ML-r2SCAN+rVV10 gives ordered WSe₁.₅S₀.₅ [P3m1, #156] a shear modulus G of 39.9 GPa.

ML-r2SCAN+rVV10 with HSE06 band edges predicts that a platinum-for-indium substitution (Pt_In) in chalcopyrite AgInTe₂ (under the most favorable growth conditions for the defect) (remark: further charges may be stable) has a formation energy with the Fermi level at midgap of 1.97 eV.

ML-r2SCAN+rVV10 predicts that Ir1 Se6 Ta2 [C2/m, #12] has an estimated band gap of 0.00 eV.

ML-r2SCAN with HSE06 band edges gives YAg/InP(100) (remark: this method failed a lab check) an n-type Schottky barrier height of 0.01 eV.

ML-r2SCAN+rVV10 with HSE06 band edges predicts that the YF₃(111)–CuZn(110) interface has an n-type Schottky barrier height of 4.15 eV.

ML-r2SCAN with hybrid band edges gives the a-Sc₀.₇Ta₀.₃O₁.₈/1L MoTe₂ heterojunction (remark: a learned potential made the glass; this method failed a lab check) a CBO (Sc₀.₇Ta₀.₃O₁.₈ relative to MoTe₂) of 1.60 eV.

ML-hybrid DFT (HSE06) predicts that the (0001) surface of AgYS2 [R-3m] (from the bulk band edges) has a valence band maximum below the vacuum level of 5.23 eV.

ML-r2SCAN+U predicts that Cr1 Ga1 O4 Rb2 (10-10) [P-3m1, #164] (from the bulk band edges) has a valence band maximum below the vacuum level of 2.89 eV.